Surrogate-model predictions

Calculations on Pd3S(001) on a TiAlN2(001) [rock salt (100)] substrate with ML-predicted r2SCAN+rVV10 yield a work per unit area to separate the interface into two free surfaces of 2.24 J m-2.